ML estimates for known or invented materials

| Formula | Method | Remark | Static dielectric constant |
|---|---|---|---|
| melt-quenched amorphous tin aluminum potassium oxide (Al/(Sn+Al+K) = 0.26, K/(Sn+Al+K) = 0.17) | ML-DFT (r2SCAN) | a learned potential made the glass | 11.6 |